Task: estimate the ML-r2SCAN+rVV10 with HSE06 band edges result for P-43m Cu3VSe4(100) on P42/nmc HfO2(001).
Answer: valence band discontinuity ΔE_v (positive if higher in Cu3VSe4) 3.96 eV

Q: What does ML-r2SCAN+rVV10 with HSE06 band edges give for P on Si's site in Cu2MgSiTe4 [I-42m] (remark: further charges may be stable)?
A: The (+1/0) level relative to the valence band maximum is 0.64 eV.